Approximate values from a learned model for possibly hypothetical materials (not calculations)

an ML model of a dielectric-dependent hybrid + SOC run on YAlO3/BaxSr1−xTiO3 (x = 0.5) heterostructure, pseudomorphic on SrTiO3(001) (remark: this method failed a lab check) finished: CBM of Ba0.5Sr0.5TiO3 relative to YAlO3 = -3.19 eV
ML-r2SCAN run on CoCuAu10 (No. 6), (001) surface plane finished: work function = 5.07 eV
ML-r2SCAN+rVV10 run on I4/mmm Pt2Si(101) on Fm-3m CoSi2(110) (remark: this method failed a lab check) finished: W_sep = 2.98 J m⁻²
ML-r2SCAN+rVV10 run on amorphous 22.7In2O3–35.6SnO2–35.6ZnO–6.1GeO2 (mol%) (remark: a learned potential made the glass) finished: formation energy per atom = -1.73 eV per atom
ML-r2SCAN+rVV10 run on amorphous As35Ge15Si20Se30 (remark: a learned potential made the glass) finished: formation energy per atom = -0.08 eV per atom
ML-r2SCAN+U and HSE06 run on Sr2Bi3O8 (P-1) finished: static k value = 19.0
an ML model of the study of adsorption in HSE06+D4 (starting from r2SCAN's structures) run on Te5S8 (No. 216), (110) surface plane finished: adsorption energy ΔE_N calculated with HSE06+D4 = 1.52 eV
ML-r2SCAN+rVV10 run on Sr2FeSe3 (No. 226) finished: electron effective mass = 6.3 m_0
ML-HSE06 run on Ba2Ta2O7 (No. 139) finished: estimated band gap = 3.67 eV
ML-r2SCAN run on Pd3Ba on amorphous HfO2 (remark: a learned potential made the glass; this method failed a lab check) finished: effective work function = 3.84 eV
ML-r2SCAN run on Ta in Rh at 700 K finished: grain boundary segregation free energy = -0.18 eV
ML-r2SCAN run on Ti4Ni4N3 (No. 123) finished: modulus of rigidity (G) = 120 GPa